Calculated results with some random noise added

At the approximate HSE06 level, N at an O site paired with Y in place of one La atom in hexagonal La2O3 (P-3m1) (remark: the host may rearrange around N_O–Y_La(+5); N_O–Y_La(+5) may not be converged; the host may rearrange around N_O–Y_La(+4)) shows a +5/+4 transition level relative to the CBM (downward) of 4.38 eV. At the approximate HSE06 level, Mg on Hf's site next to W on Hf's site in Hf0.5Zr0.5O2 in hafnia's polar orthorhombic form, with Hf and Zr in alternate (001) planes (remark: some electrons of Mg_Hf–W_Hf(-5) may be the host's own; Mg_Hf–W_Hf(-5) may not be converged; some electrons of Mg_Hf–W_Hf(-6) may be the host's own; Mg_Hf–W_Hf(-6) may not be converged) shows a transition level below conduction band (-5/-6) of -0.35 eV.